Estimated by a model fitted to DFT

## tetragonal AgAlS<sub>2</sub>(101)/cubic GaP(110) interface
estimated r²SCAN+rVV10 results
work of separation: 0.7 J/m²

## rhombohedral Pd<sub>20</sub>Te<sub>7</sub>(11-20)/trigonal ZrSe<sub>2</sub>(0001) interface
estimated r²SCAN+rVV10 results
remark: this method failed a lab check: work of separation
work of separation: 0.7 J/m²

## Ta(110) in contact with NbB(111)
estimated r²SCAN+rVV10 results
remark: this method has passed no lab check, and failed one on pairs that react
work of separation: 5 J/m²

## orthorhombic SrHfO<sub>3</sub>(010)/tetragonal Cu<sub>2</sub>ZnSnSe<sub>4</sub>(100) interface
estimated r²SCAN+rVV10 results
work of separation: 0.5 J/m²

## orthorhombic NiSb<sub>2</sub>(010)/tetragonal PdS(101) interface
estimated r²SCAN+rVV10 results
remark: this method failed a lab check: work of separation
work of separation: 1.3 J/m²

## hexagonal Y<sub>5</sub>Ge<sub>3</sub>(0001)/TiSi<sub>2</sub>(010) (Fddd) interface
estimated r²SCAN+rVV10 results
work of separation: 2.9 J/m²

## cubic LiF(100)/monoclinic PaOBr<sub>3</sub>(10-1) interface
estimated r²SCAN+rVV10 results
work of separation: 0.2 J/m²

## cubic TmAu(111)/rhombohedral ZnSnF<sub>6</sub>(01-12) interface
estimated r²SCAN+rVV10 results
remark: this method failed a lab check: work of separation
work of separation: 3.8 J/m²

## orthorhombic BaTiO<sub>3</sub>(010)/trigonal BiPO<sub>4</sub>(10-10) interface
estimated r²SCAN+rVV10 results
work of separation: 1.1 J/m²

## tetragonal Mo<sub>3</sub>B<sub>2</sub>(100)/tetragonal Dy<sub>2</sub>O<sub>2</sub>Te(101) interface
estimated r²SCAN+rVV10 results
remark: this method failed a lab check: work of separation
work of separation: 2 J/m²

## cubic Co<sub>2</sub>MnAl(111)/tetragonal CdAs<sub>2</sub>(100) interface
estimated r²SCAN+rVV10 results
remark: this method failed a lab check: work of separation
work of separation: 2.5 J/m²

## orthorhombic FeAl<sub>6</sub>(100)/W(110) (Pm-3n) interface
estimated r²SCAN+rVV10 results
work of separation: 4.7 J/m²

## Fm-3m Ac(110) on I4/mmm Ba2SnO4(001)
estimated r²SCAN+rVV10 results
remark: this method failed a lab check: work of separation
work of separation: 1 J/m²

## P213 PdGa(110) on Pm-3m PaIr3(110)
estimated r²SCAN+rVV10 results
work of separation: 4.2 J/m²

## cubic YRh<sub>2</sub>(110)/orthorhombic CuTe(001) interface
estimated r²SCAN+rVV10 results
work of separation: 1.6 J/m²

## orthorhombic Ti<sub>3</sub>B<sub>4</sub>(001)/orthorhombic K<sub>2</sub>Se<sub>3</sub>(110) interface
estimated r²SCAN+rVV10 results
remark: this method failed a lab check: work of separation
work of separation: 2.3 J/m²